Estimates for ideal, clean interfaces

Crystal; Theory; Remark; Interfacial work of separation [J/m^2]
LaGa2(10-12)/Pd7Se4(010); estimated r2SCAN+rVV10; -; 2.76
V3Sb(111)/Ru(10-10); estimated r2SCAN+rVV10; -; 5.22
Co2MnSi(111)/CrB4(100); estimated r2SCAN+rVV10; -; 5.01
P4/nmm LaOCl(001) on P-62m SrAs(10-10); estimated r2SCAN+rVV10; -; 0.6
NdMg2(111)/WB(001); estimated r2SCAN+rVV10; -; 3.09
Nb5Te4(100)/PtIn2(110); estimated r2SCAN+rVV10; -; 0.61
NbPd3(112)/SrCaSi(001); estimated r2SCAN+rVV10; this method failed a lab check: work of separation; 2.22
Cmcm CsCuO(100) on F-43m BAs(110); estimated r2SCAN+rVV10; -; 0.54
Ni3Ge(111)/NiSi2(111); estimated r2SCAN+rVV10; -; 3.09
Rh2P(110)/TaAs(103); estimated r2SCAN+rVV10; -; 2.29
Pm-3m LaMg(110) on R-3m Ba2NF(01-12); estimated r2SCAN+rVV10; this method failed a lab check: work of separation; 0.33
Ti6Ge5(011)/VNi3(112); estimated r2SCAN+rVV10; -; 3.84